| Formula | Space group | Case | Method | Result |
|---|---|---|---|---|
| Pb8HfTi7O32 | Fmm2 | - | ML-HSE | estimated band-gap energy 2.37 eV |
| ScRhGe (scandium rhodium germanide) | P6_3mc | (10-12) facet | ML-r²SCAN | specific surface energy 1.53 J m⁻² |